## AgCaSi2O6(010) surface (space group No. 15), from the bulk band edges
ML-HSE06 results
ionization potential: 7.4 eV

## ScLaO3 (space group P21/m)
ML-HSE06 results
predicted band gap: 5.0 eV

## Zn2Pt3Mg(210) surface (space group No. 65)
ML-r2SCAN results
surface energy: 1.7 J/m2

## Sc4TeW3O14 (space group No. 6)
ML-r2SCAN results
formation energy: -2.9 eV/atom

## largely disordered Au3Cr/a-HfO2
ML-r2SCAN results
remark: a learned potential made the glass
unrelaxed work of separation: 1.4 J/m²

## C5H9YbN2O8 (space group No. 2)
ML-HSE06 results
hole mass: 12 m_e

## melt-quenched amorphous NiCoNa (atomic ratio Ni:Co:Na = 54:26:20)
ML-r2SCAN results
remark: a learned potential made the glass
formation energy: 0.2 eV/atom

## Nb3Se4 (11-20)/monoclinic BiVO4 (11-1) interface
ML-r²SCAN+rVV10 with HSE06 band edges results
remark: this method failed a lab check
electron barrier: 0.6 eV

## TiNi/GaN (10-10) contact
ML-r2SCAN results
interface energy: -0.4 J/m²

## GeC (space group R3m)
ML-r²SCANh results
electronic permittivity: 7.0

## SrY2O4 (001) deposited on SrSb2O6 (10-11)
ML-r²SCAN+rVV10 results
remark: this method failed a lab check
work of separation: 1.5 J/m²

## 1L-antimonene/Au (110) interface
ML-r²SCAN+rVV10 results
unrelaxed work of separation: 1.1 J/m²